# Learned estimates of DFT results for materials that may not exist (not simulated directly)

When Si0.355B0.316N0.329:H glass (24 at.% H, mass density 1.978 g cm⁻³) is calculated with ML-r²SCAN+rVV10 (remark: a learned potential made the glass; the potential biases the coordination), the average coordination number is 3.5.